Learned estimates of DFT results (not simulated directly):

[ML-r2SCAN+rVV10] ZnSiO3(110) [C2/c]/CaB2O4(101) [Pbcn] interface (remark: this method failed a lab check): ideal work of separation = 1.01 J m⁻²
[ML-r²SCAN] CrNb/amorphous SiO2 gate stack (remark: a learned potential made the glass): rigid work of separation = 2.08 J m⁻²
[ML-r²SCAN] V3B2 on 6H-SiC(0001): interfacial energy γ = 2.70 J m⁻²
[ML-r2SCAN with HSE06 band edges] monteponite (CdO), chromium atom occupying a cadmium lattice site, at the defect's most favorable μ limit (remark: further charges may be stable): formation energy (E_F = E_g/2) = -1.22 eV
[ML-r²SCAN] orthorhombic PdRh2Si2 (space group Cmcm): ρ(300 K) = 15.8 μΩ cm
[ML-r²SCAN] MgCuO2 (space group Fd-3m): formation energy from the elements = -1.80 eV atom⁻¹
[ML-r2SCAN+rVV10] amorphous Ga–Ge–Te–Se (8 at.% Ga, 33 at.% Ge, 36 at.% Te and 23 at.% Se) (remark: a learned potential made the glass): density ρ = 5.11 g/cm^3
[ML-r²SCAN] amorphous W53H32Si15 at 1.751 g/cm³ (remark: a learned potential made the glass): static dielectric constant ε_0 = 14.9
[ML-r²SCAN] Ba2HfSnN4 (space group C2/c): conduction-band effective mass = 0.44 mₑ
[ML-HSE06 + SOC] AlSb/In0.5625Al0.4375As0.5Sb0.5 on InAs(001) (remark: this method failed a lab check): valence band step from In0.5625Al0.4375As0.5Sb0.5 to AlSb = 0.04 eV
[an ML model of a learned potential] amorphous AlTaGeOx (Al:Ta:Ge = 49:29:22): density ρ = 4.59 g/cm^3
[an ML model of a dielectric-dependent hybrid + SOC] β-Al0.5In0.5GaO3/β-Al0.25In0.25Ga1.5O3 on β-Al0.75In0.25GaO3(−201) (remark: this method failed a lab check): valence band step from β-Al0.25In0.25Ga1.5O3 to β-Al0.5In0.5GaO3 = 0.29 eV
[ML-r2SCAN+rVV10] Pt(111) on ZnO(10−10) (wurtzite structure) (remark: this method failed a lab check): ideal work of separation = 1.71 J m⁻²
[ML-r2SCAN+rVV10] monolayer ZrS3 on Hf(0001): unrelaxed W_sep = 6.25 J m⁻²
[ML-r²SCAN] MoB2S6 (space group C2), (112) surface: VBM depth below vacuum = 5.91 eV
[ML-r²SCAN] monoclinic Co4NiGe (space group C2/m): bulk modulus K = 194 GPa
[ML-HSE06 + SOC] InAs0.1875P0.8125–In0.375Al0.625As heterointerface (substrate: InP(110)) (remark: this method failed a lab check): conduction band step from InAs0.1875P0.8125 to In0.375Al0.625As = 0.41 eV
[ML-HSE06 + SOC] In0.1875Al0.75Ga0.0625As–In0.25Al0.75P heterointerface (substrate: In0.125Al0.875As(001)) (remark: this method failed a lab check): valence band step from In0.25Al0.75P to In0.1875Al0.75Ga0.0625As = 0.35 eV
[ML-r²SCAN] orthorhombic KLiZnP2O7 (space group Pmc21): estimated band gap = 5.08 eV
[ML-r²SCAN] hexagonal Sc3Bi2Te (space group P-62m), neutral vacancy on the tellurium sublattice, tellurium chemical potential at its upper limit: formation enthalpy = 4.02 eV
[ML-HSE06] monoclinic FeCo2Y8 (space group C2/m): estimated band gap = 0.00 eV
[ML-HSE06] amorphous gallium titanium yttrium oxide (Ti/(Ga+Ti+Y) = 0.19, Y/(Ga+Ti+Y) = 0.03) (remark: a learned potential made the glass): estimated band gap E_g including band-tail states = 4.31 eV
[ML-r2SCAN+rVV10] monoclinic Ba6P2O (space group P21/c): Drude plasma frequency = 0.96 eV
[ML-r2SCAN with HSE06 band edges] IrGa on GaAs(001) (remark: this method failed a lab check): electron injection barrier = 0.65 eV